Estimated by a model fitted to DFT

## monoclinic ZrO2, V_Zr-mediated Lu_Zr diffusion, net charge -5
estimated DFT-HSE06 results
migration barrier: 2.65 eV

## zinc-blende ZnS, tantalum interstitial migration, net charge +5
ML-DFT-r2SCAN results
migration barrier: 1.82 eV

## zinc-blende BAs, tellurium interstitial migration, net charge 0
surrogate DFT-r2SCAN results
migration barrier: 1.84 eV

## 4H-SiC, hafnium interstitial migration, singly positive
estimated DFT-HSE06 results
migration barrier: 2.25 eV

## rutile GeO2, phosphorus interstitial migration, singly negative
ML-predicted DFT-r2SCAN results
migration barrier: 1.56 eV

## diamond-cubic Si, scandium interstitial migration, triply positive
ML-predicted DFT-r2SCAN results
migration barrier: 1.36 eV

## polar orthorhombic HfO2, nitrogen interstitial migration, singly positive
ML-DFT-HSE06 results
migration barrier: 1.35 eV

## bixbyite Sc2O3, germanium interstitial migration, net charge +4
ML-estimated DFT-HSE06 results
migration barrier: 2 eV

## Al2O3 [C2/m], Cu migration by the interstitial mechanism, θ-phase, charge +2
estimated DFT-r2SCAN results
migration barrier: 0.29 eV